Zn2SnSiSb4 (space group I-4), (100) surface, from the bulk band edges; ML-HSE06; ionisation energy: 4.76 eV
C24H24O2S6 (space group P-1), (001) surface, from the bulk band edges; ML-HSE06; ionisation energy: 5.03 eV